Cs$_{3}$Tl$_{8}$In$_{3}$Hg$_{10}$Br$_{18}$Cl$_{22}$ (space group R3m) by ML-r²SCAN+rVV10 → electron DOS effective mass 0.92 m0
CaCuGdO$_{5}$ (space group C2/c) by ML-r²SCAN+U → electron DOS effective mass 3.0 m0
C$_{8}$H$_{20}$Br$_{4}$N$_{2}$O$_{2}$Pb (space group C2/c) by ML-r²SCAN+rVV10 → electron DOS effective mass 1.52 m0
MnP$_{2}$O$_{4}$ (space group C2) by ML-r²SCAN+rVV10 → electron DOS effective mass 2.46 m0
Ac2(SO4)3 (space group R-3c) by ML-r2SCAN → electron DOS effective mass 0.62 m0
RaBaBr$_{4}$ (space group R$\bar{3}$m) by ML-r²SCAN+rVV10 → electron DOS effective mass 0.44 m0
Ag$_{2}$PdIrF$_{8}$ (space group P$\bar{1}$) by ML-r2SCAN → electron DOS effective mass 14.4 m0
K4NiSi2O7 (space group Cmc21) by ML-r²SCAN+U → electron DOS effective mass 17.9 m0
KMnF6 (space group I4/mmm) by ML-r²SCAN+U → electron DOS effective mass 7.7 m0
N22H24Er2O16 (space group P-1) by ML-r²SCAN+rVV10 → electron DOS effective mass 11.8 m0
Ga$_{2}$CeBr$_{8}$ (space group C2/m) by ML-r²SCAN+rVV10 → electron DOS effective mass 13.3 m0
CsY(SO$_{4}$)$_{2}$ (space group P$\bar{3}$) by ML-r2SCAN → electron DOS effective mass 3.4 m0